## Hf5Rb2Cs8O2F30 (P-1)
ML-HSE06 results
estimated band gap: 5.36 eV

## Sn(100) on BaWO4(101) (scheelite structure)
ML-r2SCAN+rVV10 results
remark: this method failed a lab check
work of separation: 0.36 J/m²